Surrogate-model predictions

monoclinic Nb₂Se(100)/hexagonal PtSn(101̄0) | estimated r2SCAN+rVV10 | work of separation 1.46 J/m²
Ni(111)/SrMoO₃(110) interface | estimated r2SCAN+rVV10 (remark: this method has passed no lab check, and failed one on pairs that react) | work of separation 2.07 J/m²
Cmce Ga(001) on P63/mmc Zr(0001) | estimated r2SCAN+rVV10 | work of separation 3.27 J/m²
I-42m Ag2BaGeS4(110) on Immm Li2PdO2(001) | estimated r2SCAN+rVV10 | work of separation 0.54 J/m²
trigonal MgCl₂(0001)/orthorhombic MgB₇(001) | estimated r2SCAN+rVV10 | work of separation 0.29 J/m²
Im-3m Mo(110) on Fd-3m LiGa(110) | estimated r2SCAN+rVV10 | work of separation 3.46 J/m²
cubic Li₂S(111)/zircon-type YVO₄(100) | estimated r2SCAN+rVV10 | work of separation 0.51 J/m²
I4/mmm In(001) on P6/mmm CoSn(20-21) | estimated r2SCAN+rVV10 | work of separation 1.81 J/m²
palmierite-type Ba₃P₂O₈(0001)/wurtzite-derived Mg₂PN₃(100) | estimated r2SCAN+rVV10 | work of separation 0.77 J/m²
orthorhombic Y₃Ge₄(001)/monoclinic ZrTe₃(001) | estimated r2SCAN+rVV10 | work of separation 1.05 J/m²
Fddd TiSi2(001) on P42/mnm MoO2(100) | estimated r2SCAN+rVV10 | work of separation 2.49 J/m²
P-3m1 Mg3Sb2(0001) on R-3m RbDyO2(0001) | estimated r2SCAN+rVV10 | work of separation 0.35 J/m²